Predictions of a model fitted to DFT for materials that may not exist (not simulated directly).

Formula, Space group, Method, Result
BaLaAuTeS2, Cmcm, ML-r2SCAN+rVV10, effective hole mass for density of states calculations 1.1 m_0
HfSc12Ge3Pd11Pt2, R-3m, ML-r2SCAN meta-GGA, Fermi-surface rms average of vF 3.6 ×10⁵ m/s
K2RuBr2Cl4, I4/mmm, ML-r2SCAN+rVV10, "m*h,∥c 1.8 m_0"
La2TiMoO8, I-4, ML-r2SCAN meta-GGA, polaron binding energy for electrons 347 meV